Learned estimates of DFT results for real and hypothetical materials.

Compound, Space group, Method, Imaginary dielectric function ε2 (interband only) at 1 eV
Ca2Rh2Sb, "C2/c, monoclinic", ML-r2SCAN, 29.9
Ti2AuMo, "P63/mmc, hexagonal", ML-r2SCAN, 33.5
PdZn4Au5, "P4/mmm, tetragonal", ML-r2SCAN, 22.0
CaAgIn4, "Pmma, orthorhombic", ML-r2SCAN, 59
Si2Os3Pt6Rh2, "R-3, rhombohedral", ML-r2SCAN, 68
Cu6SbGe, P-6m2, ML-r2SCAN, 28.5
SmIrGa2, Cmmm, ML-r2SCAN, 26.3
ZnIn4Ga4, "I4/mmm, tetragonal", ML-r2SCAN, 71
CuIn3Ga3Ge2, "P-62m, hexagonal", ML-r2SCAN, 94
LaMg6Zr4, "P-6m2, hexagonal", ML-r2SCAN, 45.3
Y2MgAl6Pd2, "C2, monoclinic", ML-r2SCAN, 36.6
Cu6AlGe, Pmm2, ML-r2SCAN, 22.3